Surrogate-model predictions

Compound  Theory  Remark  Work of separation [J/m²]
trigonal La2O3(0001)/SrGeTeO6(0001) junction  ML-estimated r2SCAN+rVV10  -  0.87
ZrSiS(001)/ferroelectric orthorhombic ZrO2(110) junction  ML-estimated r2SCAN+rVV10  this method failed a lab check: work of separation  0.51
Pt2Si(101)/KYS2(0001) junction  ML-estimated r2SCAN+rVV10  this method failed a lab check: work of separation  0.48
P42/mnm RuO2(100) on F-43m BN(110)  ML-estimated r2SCAN+rVV10  this method failed a lab check: work of separation  1.14
Na(110) on Y2SiO5(−111) (X2 oxyorthosilicate structure)  ML-estimated r2SCAN+rVV10  this method failed a lab check: a work of adhesion's change between two substrates  0.79
Cs2ZrCl6(110)/SrF2(110) junction  ML-estimated r2SCAN+rVV10  -  0.23
La(111) on NbO(110) (niobium monoxide structure)  ML-estimated r2SCAN+rVV10  this method has passed no lab check, and failed one on pairs that react  3
Ta2C(10-10)/ZnCr2O4(111) junction  ML-estimated r2SCAN+rVV10  this method failed a lab check: work of separation  3.57